largely disordered Ca₃Ir/a-HfO₂ interface / ML-DFT (r2SCAN) (remark: a learned potential made the glass; this method failed a lab check) / Φ_m,eff 3.31 eV
crystalline Ir₃Sc/a-HfO₂ interface, interfacial oxygen 4.5 nm⁻² / ML-DFT (r2SCAN) (remark: a learned potential made the glass; this method failed a lab check) / Φ_m,eff 4.76 eV
crystalline Be₃CaC₄/a-Al₂O₃ interface / ML-DFT (r2SCAN) (remark: a learned potential made the glass; this method failed a lab check) / Φ_m,eff 3.48 eV
Ta₃Ru/a-ZrO₂ interface / ML-DFT (r2SCAN) (remark: a learned potential made the glass; this method failed a lab check) / Φ_m,eff 3.96 eV
crystalline TiVN2 on amorphous HfO2 with 7 O/nm² between them / ML-DFT (r2SCAN) (remark: a learned potential made the glass; this method failed a lab check) / Φ_m,eff 5.29 eV
crystalline NiW/a-Al₂O₃ interface / ML-DFT (r2SCAN) (remark: a learned potential made the glass; this method failed a lab check) / Φ_m,eff 4.38 eV
crystalline MoTc/a-Al₂O₃ interface, interfacial oxygen 4.5 nm⁻² / ML-DFT (r2SCAN) (remark: a learned potential made the glass; this method failed a lab check) / Φ_m,eff 4.73 eV
crystalline TiVN₂/a-HfO₂ interface / ML-DFT (r2SCAN) (remark: a learned potential made the glass; this method failed a lab check) / Φ_m,eff 3.88 eV